Estimates, from a fitted model

# ML-estimated compression modulus [GPa]; ML-estimated energy of formation [eV/atom]; ML-estimated room-temperature thermal conductivity [W/(m K)]; ML-estimated highest optical phonon frequency [cm⁻¹]; ML-estimated Debye characteristic temperature [K]
Ca3PrPd15: 133 -0.46 31 261 287
MnCuTe2: 41.6 -0.32 9 202 171
SnMo: 139 -0.01 9 254 340
YbSi2: 84 -0.55 21 402 355
Ce3ClO4: 97 -3.7 2.8 442 338
ZnIn2O4: 168 -1.9 12 620 431
Co2ReBr4O14: 25.4 -0.54 2.0 953 230
Li15Ge4: 28.8 -0.34 2.8 424 416
Sr2Fe0.47Mn0.025Co0.475Te0.94O6 (C2/m, monoclinic): 141 -2.3 2.5 752 412
EuFe3O8Pb2: 110 -1.9 2.7 678 338
MgAu2C4N4: 19.8 0.18 2.7 2332 199
Ge4Se3O: 29.4 -0.46 1.2 545 213
Cs2I6Se: 12.3 -0.77 0.42 188 103
ZrB (P63/mmc): 171 -0.8 40 652 586
ZrS5: 23.2 -1.0 4.1 523 227
LaPd4P12: 123 -0.54 4.9 464 405
Ni4Ta2O9: 189 -2.1 4.9 809 492
N12Mg3Ge4: 132 -0.26 12 1148 629
Cu5Ta3: 174 0.02 40 231 317
Fe0.77Mn0.23: 139 0.01 24 296 440
MgGa2Ag2S5: 60 -0.8 0.8 407 258
NaHf2In3Ag8Se13: 43.8 -0.63 0.37 249 172
Sr0.29Ca0.71TbFeCrO5.49: 170 -2.9 3.2 718 525
HV2: 175 -0.13 41 1036 523